Within ML-r²SCAN+rVV10, CsKLiTaS4 (#70) is found to have a mean electron mass of 1.64 m_e.